{"compound": "MnCaF4", "space_group": "P2_1/c", "method": "ML-r2SCAN+U and HSE06", "electronic dielectric constant": 2.14}
{"compound": "Li2HfF6 (lithium hexafluorohafnate)", "space_group": "P321", "method": "ML-r²SCAN", "electronic dielectric constant": 2.24}
{"compound": "VGeO3", "space_group": "C2/c", "method": "ML-HSE06", "electronic dielectric constant": 4.13}
{"compound": "Zr10BeMg4O25", "space_group": "Cmme", "method": "ML-LDA", "electronic dielectric constant": 4.03}